* amorphous Mo44Al33Zr23 oxynitride with 29% N: ML-DFT-r2SCAN (remark: a learned potential made the glass) εs 18.4
* In2MgSe4 (space group P-3m1): ML-r²SCAN+rVV10 estimated band-gap energy 0.74 eV
* PrY4S6 (space group Cmcm): ML-DFT-r2SCAN (remark: 4f levels left out) estimated band-gap energy 0.00 eV
* BaMgBi2 (space group I4/mmm), Bi and Mg on each other's sites, charge: 0: ML-r²SCAN+rVV10 defect formation energy E_form of a closely spaced antisite pair 2.64 eV
* amorphous Al0.05As0.13Se0.19S0.63: ML-r²SCAN with HSE06's shift (remark: a learned potential made the glass; this method failed a lab check) estimated Tauc optical gap 1.95 eV
* amorphous Ho0.06Ge0.04Sb0.15Se0.75: ML-DFT-HSE06 (remark: a learned potential made the glass) estimated electronic gap not counting tail states 1.77 eV
* monolayer α-In2Se3 (octahedral In down) on TaS2: ML-r²SCAN+rVV10 with HSE06 band edges (remark: this method failed a lab check) n-type Schottky barrier height 0.65 eV
* interface of InP with In0.3125Al0.25Ga0.4375As, coherently strained to (001)-oriented AlAs: ML-HSE06 with spin–orbit coupling (remark: this method failed a lab check) conduction-band edge of In0.3125Al0.25Ga0.4375As above that of InP 0.14 eV
* Zn3Ta on top of amorphous Al2O3: ML-DFT-r2SCAN (remark: a learned potential made the glass; this method failed a lab check) WF_eff 3.89 eV
* tetragonal LiTm2Ge2 (space group I-42m): ML-DFT-PBEsol formation enthalpy -0.71 eV/atom
* AlSiSe3 (space group P-31m), Br on Se's site: ML-r²SCAN+rVV10 with HSE06 band edges (remark: further charges may be stable) E(+1/0) - E_VBM 2.06 eV
* LaGa3P (space group Pmma), (001) surface: ML-DFT-r2SCAN work function φ 4.07 eV
* amorphous Ge0.1As0.11Sb0.22Se0.57: an ML model of a learned potential density 4.70 g cm⁻³
* LuScGeSe (space group Pmmm): ML-DFT-r2SCAN incompressibility 81 GPa
* orthorhombic Sc4Sb3S (space group Cmmm), (010) surface: ML-DFT-r2SCAN γ_surf 0.53 J/m2
* Cr3P4 (space group Immm), neutral Cr vacancy, Cr-rich: ML-DFT-r2SCAN defect formation enthalpy ΔHf 2.43 eV
* ZnSi2 (space group R-3m): ML-DFT-r2SCAN shear modulus G 37.9 GPa
* amorphous W0.87Mg0.09B0.04O2.76: ML-r²SCAN+rVV10 (remark: a learned potential made the glass) formation energy -2.28 eV/atom
* rhombohedral Nb2PtB (space group R-3m): ML-DFT-r2SCAN incompressibility 223 GPa
* tetragonal Cs2AsCl5 (space group I4mm): ML-r²SCAN+rVV10 hole eff. mass 2.94 mₑ
* bilayer NbIrTe4: ML-r²SCAN+rVV10 (remark: this method failed a lab check) reversible work of separation per unit interface area 0.364 J/m2
* tetragonal BaCdTe2 (space group I-42d), Nd replacing Cd: ML-DFT-HSE06 (remark: further charges may be stable; 4f levels left out) E(+1/0) - E_VBM 1.80 eV
* orthorhombic BaAc2O4 (space group Pnma): ML-r²SCAN, quasi-harmonic to first order r2SCAN-calculated average linear thermal expansivity at T = 300 K 12.5 ×10⁻⁶ K⁻¹
* triclinic Cu2BaGeTeSe3 (space group P1): ML-DFT-r2SCAN (remark: without LO-TO splitting) ω_max(Γ) 272 cm⁻¹